ML-HSE06 predicts that the Al_Sn defect in LaBiSnS5 (space group Pbam) (remark: further charges may be stable) has an E(0/+) - E_VBM of 0.28 eV.

an ML model of the study of a defect (r2SCAN, against HSE06's band edges, with one trapped carrier's self-interaction removed) predicts that the K_Ba defect in BaSiS3 (space group Pnma) (remark: further charges may be stable) has a ΔE_f of the defect at midgap under optimal growth conditions for its formation of -0.32 eV.